# Estimates from a network trained on simulations for real and hypothetical materials (not simulated directly)

| Compound | Space group | System | Functional | Remark | (-/0) charge transition level above the VBM [eV] |
|---|---|---|---|---|---|
| Zn3(AsO4)2 | P21/c | Mn on Zn's site | ML-DD-RSH-CAM | further charges may be stable | 6.18 |